Approximate values: calculated results with some random noise added.

This section concerns N on O's site next to interstitial H in rutile SnO2 (P42/mnm), whose binding energy (positive if they attract) (between neutral defects) in approximate HSE is about 2.52 eV.
For the H-C pair (H_i–C_N) in AlN, approximate PBE0 gives the binding energy (positive if they attract) (C_N(-1) + H_i(-1) → C_N–H_i(-2)) as -0.09 eV.
If approximate HSE is used for a substitutional O impurity at the C site (OC) in 4H-SiC, the resulting transition level above valence band (+1/0) is 2.14 eV.
The value we adopt for the approximate HSE binding energy (positive if they attract) (between neutral defects) of a vacancy of S next to a vacancy of W in 2H-WS2 (P63/mmc) is about 2.46 eV.
In the approximate r2SCAN+rVV10 description of 1L α-In2Se3 (octahedral In down) in contact with 1T-TaS2, the unrelaxed work of separation is 0.6 J/m².
The predicted activation energy of diffusion for diffusion of Pt-site Au via Pt vacancies in Pt, using approximate r²SCAN, is 2.0 eV.
Estimated solute-vacancy binding energy (positive if they attract) for Ge migration by the vacancy mechanism in Rh (Fm-3m, fcc, on Rh's site, paired with a vacancy of Rh) (approximate r²SCAN): about 0.20 eV.
The predicted shift of the band offsets (Si0.75Ge0.25 less Si) for the Si0.75Ge0.25/Si(110) heterostructure with an interfacial Ge or Si atom replaced by Pb (0.6×10¹⁴ per cm²) (remark: the alloy is an ordered stand-in), using approximate r²SCAN, is 0.02 eV.
What does approximate r²SCAN give for the metastable transition level above valence band (+6/+5) of the Si-C pair (SiHf–CO) in ferroelectric orthorhombic HfO2 (remark: the host may rearrange around C_O–Si_Hf(+6); C_O–Si_Hf(+6) may not be converged)? about 1.71 eV.
The lowest energy found relative to the nearest pair (charge 0, 3.61 Å apart) that approximate r²SCAN assigns to the O-Be pair (OC–BeSi) in 4H-SiC (P63mc) is about 1.97 eV.
